Estimated by a model fitted to DFT

At the estimated r2SCAN+rVV10 level, a film of cubic ZrMo$_{2}$(110) on orthorhombic Rb$_{2}$S$_{3}$(100) (remark: this method failed a lab check: work of separation) shows a work of separation of 3.52 J/m².
At the estimated r2SCAN+rVV10 level, a film of hexagonal NbAu$_{2}$(10$\bar{1}$0) on cubic LaMg$_{3}$(111) shows a work of separation of 3.37 J/m².
According to estimated r2SCAN+rVV10, a film of tetragonal Gd$_{2}$BiO$_{2}$(101) on tetragonal NbIr(110) has a work of separation of 2.63 J/m².
According to estimated r2SCAN+rVV10, Cmcm SrSn(010) on Fm-3m ThO2(111) (remark: this method failed a lab check: work of separation) has a work of separation of 0.61 J/m².
At the estimated r2SCAN+rVV10 level, a film of cubic RuSe$_{2}$(100) on orthorhombic RuP$_{2}$(101) shows a work of separation of 2.61 J/m².
According to estimated r2SCAN+rVV10, a film of hexagonal Pm(0001) on cubic Li$_{3}$Sb(110) (remark: this method failed a lab check: work of separation) has a work of separation of 1.34 J/m².
At the estimated r2SCAN+rVV10 level, V(110) on ZrC(110) (rock salt structure) (remark: this method has passed no lab check, and failed one on pairs that react) shows a work of separation of 4.99 J/m².
At the estimated r2SCAN+rVV10 level, a film of hexagonal WC(10$\bar{1}$1) on cubic AcH$_{2}$(111) shows a work of separation of 2.64 J/m².
According to estimated r2SCAN+rVV10, a film of trigonal Ho$_{2}$O$_{2}$Se(0001) on orthorhombic Ag$_{3}$PS$_{4}$(010) has a work of separation of 0.57 J/m².
According to estimated r2SCAN+rVV10, I41/a SrMoO4(001) on R-3c NdAlO3(01-12) has a work of separation of 1.37 J/m².
According to estimated r2SCAN+rVV10, a film of monoclinic Cu$_{6}$Sn$_{5}$(100) on cubic VTc(110) has a work of separation of 3.15 J/m².
At the estimated r2SCAN+rVV10 level, a film of tetragonal Ti$_{5}$Se$_{4}$(110) on cubic Pt(100) shows a work of separation of 2.78 J/m².
According to estimated r2SCAN+rVV10, a film of trigonal Sb$_{2}$Te(0001) on W(110) (Im$\bar{3}$m) has a work of separation of 2.04 J/m².
At the estimated r2SCAN+rVV10 level, a film of cubic TbAs(100) on orthorhombic SiSe$_{2}$(010) (remark: this method failed a lab check: work of separation) shows a work of separation of 0.44 J/m².
According to estimated r2SCAN+rVV10, a film of cubic GaN(110) on monoclinic Te$_{2}$O$_{5}$(100) has a work of separation of 1.75 J/m².
At the estimated r2SCAN+rVV10 level, a film of cubic Ag(110) on cubic Cr(100) shows a work of separation of 2.41 J/m².
At the estimated r2SCAN+rVV10 level, a film of monoclinic TaTe$_{2}$(20$\bar{1}$) on rhombohedral ScCl$_{3}$(0001) (remark: this method failed a lab check: work of separation) shows a work of separation of 0.23 J/m².
At the estimated r2SCAN+rVV10 level, P-3m1 SiTe2(01-11) on Fm-3m Cu(100) shows a work of separation of 1.75 J/m².
According to estimated r2SCAN+rVV10, Fe(110) on top of rutile-structured SiO$_{2}$(100) (remark: this method failed a lab check: a work of adhesion's change between two substrates) has a work of separation of 0.87 J/m².
According to estimated r2SCAN+rVV10, a film of orthorhombic Ni$_{2}$Si(001) on cubic YPd$_{3}$(111) has a work of separation of 3.5 J/m².
According to estimated r2SCAN+rVV10, a film of tetragonal Cu$_{2}$ZnGeSe$_{4}$(101) on orthorhombic Na$_{3}$AgO$_{2}$(011) has a work of separation of 1.33 J/m².
According to estimated r2SCAN+rVV10, a film of hexagonal Ti$_{2}$AlC(0001) on cubic BeTe(111)A (remark: this method failed a lab check: work of separation) has a work of separation of 2.62 J/m².
According to estimated r2SCAN+rVV10, a film of hexagonal Re(0001) on orthorhombic TcP$_{3}$(100) (remark: this method failed a lab check: work of separation) has a work of separation of 3.61 J/m².
According to estimated r2SCAN+rVV10, a film of tetragonal Sn(101) on trigonal MgAl$_{2}$C$_{2}$(0001) (remark: this method failed a lab check: work of separation) has a work of separation of 1 J/m².
According to estimated r2SCAN+rVV10, a film of cubic NaH(100) on trigonal Li$_{2}$ZrF$_{6}$(10$\bar{1}$0) has a work of separation of 0.42 J/m².
At the estimated r2SCAN+rVV10 level, Fm-3m Pt(110) on P-6m2 NbN(10-11) shows a work of separation of 4.82 J/m².
At the estimated r2SCAN+rVV10 level, a film of hexagonal ThNi$_{2}$(0001) on W(110) (Im$\bar{3}$m) shows a work of separation of 4.92 J/m².
At the estimated r2SCAN+rVV10 level, Fd-3m LaRu2(100) on R-3m Ti5Al2C3(0001) shows a work of separation of 3.94 J/m².
According to estimated r2SCAN+rVV10, a film of cubic Ti$_{3}$AlC(111) on hexagonal Ta$_{2}$AlC(0001) has a work of separation of 5.97 J/m².
At the estimated r2SCAN+rVV10 level, P4/mmm Ba2Nb5O9(001) on Fm-3m ThSe(100) shows a work of separation of 2.09 J/m².
At the estimated r2SCAN+rVV10 level, Li(110) on TiO2(101) (anatase structure) (remark: this method failed a lab check: a work of adhesion's change between two substrates) shows a work of separation of 2.12 J/m².
At the estimated r2SCAN+rVV10 level, a film of orthorhombic Ru$_{2}$Si(010) on rhombohedral Ti$_{2}$O$_{3}$(01$\bar{1}$2) shows a work of separation of 2.84 J/m².